Properties predicted by machine learning

* LaAlAs2 (P21/c, no. 14), (31-1) surface plane, from the bulk band edges: ML-r2SCAN+rVV10 ionisation energy 4.34 eV
* PbSe (lead(II) selenide) (Fm-3m, no. 225), (100) surface plane, from the bulk band edges: ML-HSE06 hybrid DFT ionisation energy 4.51 eV
* Cu2HgSnTeS3 (Cm, no. 8), (112) surface plane, from the bulk band edges: ML-HSE06 hybrid DFT ionisation energy 5.68 eV
* Rb2TeF6 (P4/mnc), (101) surface, from the bulk band edges: ML-r2SCAN+rVV10 ionisation energy 6.24 eV
* Hf3Ni3AlGeAs (C2221, no. 20), (301) surface plane, from the bulk band edges: ML-HSE06 hybrid DFT ionisation energy 4.49 eV
* Rb2CN2 (rubidium carbodiimide) (C2/m, no. 12), (010) surface plane, from the bulk band edges: ML-r2SCAN meta-GGA ionisation energy 3.44 eV
* BaCu6O4 (Pnna, no. 52), (101) surface plane, from the bulk band edges: ML-HSE06 hybrid DFT ionisation energy 4.72 eV
* La3SbO7 (Cmcm, no. 63), (110) surface plane, from the bulk band edges: ML-HSE06 hybrid DFT ionisation energy 5.81 eV
* RaSi(NO4)2 (C2/m, no. 12), (001) surface plane, from the bulk band edges: ML-r2SCAN meta-GGA ionisation energy 4.53 eV
* LaNb3O6 (P-62m, no. 189), (10-11) surface plane, from the bulk band edges: ML-r2SCAN+U ionisation energy 3.78 eV
* NiGa2O4 (C2/c), (010) surface, from the bulk band edges: ML-HSE06 hybrid DFT ionisation energy 7.44 eV
* BaCr2VO6 (Cmcm, no. 63), (111) surface plane, from the bulk band edges: ML-r2SCAN+U ionisation energy 4.68 eV
* Cs4VS5 (C2/m, no. 12), (010) surface plane, from the bulk band edges: ML-HSE06 hybrid DFT ionisation energy 4.06 eV
* ScAl2N3 (Cmc21), (010) surface, from the bulk band edges: ML-HSE06 hybrid DFT ionisation energy 5.24 eV
* SrPb(CN)4·5H2O (C2/m, no. 12), (11-2) surface plane, from the bulk band edges: ML-r2SCAN+rVV10 ionisation energy 6.39 eV
* Ac2Be2O5 (C2/c, no. 15), (312) surface plane, from the bulk band edges: ML-HSE06 hybrid DFT ionisation energy 5.94 eV